Estimates, from a fitted model

Columns: ML-estimated static dielectric constant; ML-estimated Debye θ [K]; ML-estimated room-temperature thermal conductivity [W/(m K)]
CeNb₀.₉₈Ta₀.₀₂O₄ = 20.8 400 2.58
TaTiInO₆ = 36.9 517 4.89
Cr1.92Cd0.08O3 = 12.3 661 9.7
Rb₂O₃Br = 5.8 189 0.77
FeGd₃O₆ = 16.0 403 3.56